C2/m BaBiO3(010) on P63/mmc MoS2(0001) was studied in ML-r²SCAN+rVV10 (remark: this method failed a lab check), where its work of separation equals 0.34 J/m².

Within ML-r²SCAN+rVV10, a film of rhombohedral PdCoO2(0001) on rhombohedral Bi2Se3(0001) (remark: this method failed a lab check) is found to have a work of separation of 2.38 J/m².